Output of a DFT surrogate for possibly hypothetical materials (not first-principles results)

When glassy Ge4Se96 is calculated with ML-r2SCAN with HSE06's shift (remark: a learned potential made the glass; this method failed a lab check), the estimated Tauc gap is 1.51 eV.

We ran ML-r2SCAN with HSE06's shift on glassy 68.4Al2O3-29.1TiO2-2.6La2O3 (mol%) (remark: a learned potential made the glass; this method failed a lab check) and found that its estimated Tauc gap is 4.42 eV.

We ran ML-r2SCAN with HSE06's shift on glassy 81.8SnO2-10.8Ga2O3-2.8Ta2O5-4.5WO3 (mol%) (remark: a learned potential made the glass; this method failed a lab check) and found that its estimated Tauc gap is 2.80 eV.

When glassy Sb22Ge3Se58S17 is calculated with ML-r2SCAN with HSE06's shift (remark: a learned potential made the glass; this method failed a lab check), the estimated Tauc gap is 1.36 eV.

We ran ML-r2SCAN with HSE06's shift on glassy 51TeO2-49HfO2 (mol%) (remark: a learned potential made the glass; this method failed a lab check) and found that its estimated Tauc gap is 3.86 eV.

When glassy 71Na2O-20La2O3-9Al2O3 (mol%) is calculated with ML-r2SCAN with HSE06's shift (remark: a learned potential made the glass; this method failed a lab check), the estimated Tauc gap is 3.81 eV.

When amorphous As51In22W16Si11 oxide is calculated with ML-r2SCAN with HSE06's shift (remark: a learned potential made the glass; this method failed a lab check), the estimated Tauc gap is 4.27 eV.

We ran ML-r2SCAN with HSE06's shift on glassy 41.8La2O3-42.6BaO-15.6ZrO2 (mol%) (remark: a learned potential made the glass; this method failed a lab check) and found that its estimated Tauc gap is 4.66 eV.

We ran ML-r2SCAN with HSE06's shift on glassy Si0.6B0.3Ca0.1O0.403N0.898 (remark: a learned potential made the glass; this method failed a lab check) and found that its estimated Tauc gap is 4.69 eV.

When amorphous Ba53Se43Te4 is calculated with ML-r2SCAN with HSE06's shift (remark: a learned potential made the glass; this method failed a lab check), the estimated Tauc gap is 2.53 eV.

When glassy 40.9Ta2O5-48.5TiO2-10.6Bi2O3 (mol%) is calculated with ML-r2SCAN with HSE06's shift (remark: a learned potential made the glass; this method failed a lab check), the estimated Tauc gap is 4.17 eV.

We ran ML-r2SCAN with HSE06's shift on amorphous Ga50Sc22Hf22Si6 oxide (remark: a learned potential made the glass; this method failed a lab check) and found that its estimated Tauc gap is 4.83 eV.